RuAl(110)/Ti-terminated Ti₅Si₃(0001) (Mn5Si3 type) stack by ML-r²SCAN+rVV10 (remark: this method failed a lab check) → work of interfacial separation per unit area 3.82 J/m2
Ga(010)/Al-terminated LiAlO₂(101) (γ-LiAlO2 type) stack by ML-r²SCAN+rVV10 (remark: this method failed a lab check) → work of interfacial separation per unit area 1.23 J/m2
Ba(110) on Al-ended Ti2AlC(0001) (211 MAX structure) by ML-r²SCAN+rVV10 (remark: this method failed a lab check) → work of interfacial separation per unit area 1.46 J/m2
Rh(001) on MgF2(100) (rutile structure) by ML-r²SCAN+rVV10 (remark: this method failed a lab check) → work of interfacial separation per unit area 0.51 J/m2